Estimates for ideal, clean interfaces

* P-3m1 CaI2(0001)/P4/nmm NdSF(001) junction: ML-predicted r²SCAN+rVV10 ideal work of separation (W_sep) 0.17 J/m²
* I41/a ZrGeO4(112)/Fm-3m ZrO2(111) junction: ML-predicted r²SCAN+rVV10 ideal work of separation (W_sep) 2.89 J/m²
* P42/mnm IrO2(101)/Pm-3m VRh3(111) junction: ML-predicted r²SCAN+rVV10 ideal work of separation (W_sep) 3.86 J/m²
* P6/mmm TaB2(10-11)/R-3m Y2C(0001) junction: ML-predicted r²SCAN+rVV10 ideal work of separation (W_sep) 2.79 J/m²
* Im-3m Mo(100) on P-3m1 PtS2(0001): ML-predicted r²SCAN+rVV10 (remark: this method failed a lab check: work of separation) ideal work of separation (W_sep) 2.96 J/m²
* P6422 TaSi2(0001) on Fm-3m CsF(110): ML-predicted r²SCAN+rVV10 (remark: this method failed a lab check: work of separation) ideal work of separation (W_sep) 0.9 J/m²
* R-3 CaSnO3(0001)/Fd-3m Co3O4(111) junction: ML-predicted r²SCAN+rVV10 ideal work of separation (W_sep) 1.82 J/m²
* P63/mmc Nb2GaC(0001)/Pnnm CuSe2(001) junction: ML-predicted r²SCAN+rVV10 ideal work of separation (W_sep) 4.02 J/m²
* P42/mnm MoO2(100) on Im-3m Ta(100): ML-predicted r²SCAN+rVV10 ideal work of separation (W_sep) 3.43 J/m²
* Ba(110) coating on VSi2(0001): ML-predicted r²SCAN+rVV10 (remark: this method has passed no lab check, and failed one on pairs that react) separation work 1.82 J/m²
* R-3m NaYS2(0001) on R-3m KNdTe2(0001): ML-predicted r²SCAN+rVV10 ideal work of separation (W_sep) 0.83 J/m²
* Mo(110) on CaSnO3(001) (orthorhombic perovskite structure): ML-predicted r²SCAN+rVV10 (remark: this method failed a lab check: a work of adhesion's change between two substrates) separation work 3.47 J/m²
* P63/mmc Tc(0001) on I4/mmm Pt2Si(100): ML-predicted r²SCAN+rVV10 ideal work of separation (W_sep) 4.11 J/m²
* P4/mmm FePd(101)/Fm-3m PbTe(100) junction: ML-predicted r²SCAN+rVV10 (remark: this method failed a lab check: work of separation) ideal work of separation (W_sep) 1.53 J/m²
* P63/mmc Nb4AlC3(0001) on Pnma SrNbO3(010): ML-predicted r²SCAN+rVV10 ideal work of separation (W_sep) 2.59 J/m²
* Fm-3m ScS(100) on Pm-3m K3AuO(100): ML-predicted r²SCAN+rVV10 (remark: this method failed a lab check: work of separation) ideal work of separation (W_sep) 0.39 J/m²